crystal; space group; case; method; remark; defect formation energy at mid-gap under the most favorable growth conditions [eV]
monoclinic ordered BeSnAs0.5P1.5; C2, no. 5; interstitial zinc; an ML model of the study of a defect (r²SCAN, against HSE06's band edges); further charges may be stable; 2.9